Neural-network predictions for known or invented materials

trigonal Sr2LiS3 (space group P-3m1); ML-DFT-HSE06; predicted lowest direct bandgap including spin-orbit interaction 2.57 eV
monoclinic VMnF7 (space group C2/m), at 300 K; ML-r²SCAN+U+rVV10; upper cut-off frequency enclosing 50% of the integrated spectral thermal conductivity κ(ω) 68.0 1/cm
orthorhombic PbTeS3 (space group Pna21); ML-r²SCAN+rVV10 shifted to the HSE06 gap; optical anisotropy Δn in the long-wavelength limit 0.154
Ga3Se2Au (space group Cm); ML-optB86b-vdW; mean atomic volume 22.2 Å³/atom